Surrogate-model predictions

Crystal & Theory & Remark & Interface separation energy [J/m^2] \\
\hline
F-43m BeS(110) on Fd-3m Bi2Sn2O7(110) & estimated r2SCAN+rVV10 & - & 0.6 \\
Immm Ti3B4(001) on R32 Ni3S2(01-12) & estimated r2SCAN+rVV10 & - & 4.2 \\
cubic YZn(100) on a rock-salt TbN(100) substrate & estimated r2SCAN+rVV10 & this method failed a lab check: work of separation & 2.6 \\
C15 YPt2(111) on a cubic Ca(100) substrate & estimated r2SCAN+rVV10 & - & 2.5 \\
cubic ZrO2(111) on an orthorhombic SrV2O6(100) substrate & estimated r2SCAN+rVV10 & - & 0.5 \\
hexagonal NiSb(10-11) on a L21 Co2FeAl(100) substrate & estimated r2SCAN+rVV10 & - & 3.7 \\
cubic YPt3(100) on an orthorhombic SiSe2(010) substrate & estimated r2SCAN+rVV10 & this method failed a lab check: work of separation & 1.8 \\
D03 LaMg3(100) on a tetragonal Ca4Sb2O(001) substrate & estimated r2SCAN+rVV10 & this method failed a lab check: work of separation & 0.8 \\
CsCl-type SmRh(111) on a cubic Fe(110) substrate & estimated r2SCAN+rVV10 & - & 3.4 \\
cubic LaRu2(100) on a tetragonal Si3Ge(112) [diamond structure (110)] substrate & estimated r2SCAN+rVV10 & this method failed a lab check: work of separation & 3.2 \\
Pnma CuSbS2(001) on F-43m InAs(100) & estimated r2SCAN+rVV10 & - & 0.6 \\
tetragonal Zr5Te4(110) on an orthorhombic antiperovskite Ba3GeO(010) substrate & estimated r2SCAN+rVV10 & this method failed a lab check: work of separation & 1.1 \\
monoclinic HgCdO2(010) on a hexagonal Sc2O2S(0001) substrate & estimated r2SCAN+rVV10 & - & 0.8 \\
WC-type ZrTe(10-11) on a trigonal Sc2C(10-10) substrate & estimated r2SCAN+rVV10 & - & 2 \\
cubic ScF3(110) on an orthorhombic ScAlN2(110) [wurtzite (10-10)] substrate & estimated r2SCAN+rVV10 & - & 1.5 \\
monoclinic ZrTe3(001) on a tetragonal V3B2(201) substrate & estimated r2SCAN+rVV10 & - & 2 \\
hexagonal Zr5Si3(10-10) on an antiperovskite Ti3AlN(110) substrate & estimated r2SCAN+rVV10 & - & 4.2 \\
MAX-phase Ti2GaN(0001) on a tetragonal SnO(001) substrate & estimated r2SCAN+rVV10 & this method failed a lab check: work of separation & 1.8 \\
CsCl-type TbZn(110) on an orthorhombic ScAlN2(100) [wurtzite (11-20)] substrate & estimated r2SCAN+rVV10 & this method failed a lab check: work of separation & 1.9 \\
hexagonal Tc(10-10) on a fcc Cu(100) substrate & estimated r2SCAN+rVV10 & - & 3.8 \\
tetragonal HfSiS(001) on a tetragonal K2MgH4(001) substrate & estimated r2SCAN+rVV10 & this method failed a lab check: work of separation & 0.3 \\
orthorhombic IrSi(010) on a fcc Rh(111) substrate & estimated r2SCAN+rVV10 & - & 4.3 \\
P63mc ZnO(10-10) on Cmc21 Cs2S3(110) & estimated r2SCAN+rVV10 & - & 0.4 \\
trigonal CaSb2O6(11-20) on a rhombohedral Fe2O3(0001) substrate & estimated r2SCAN+rVV10 & - & 1.3 \\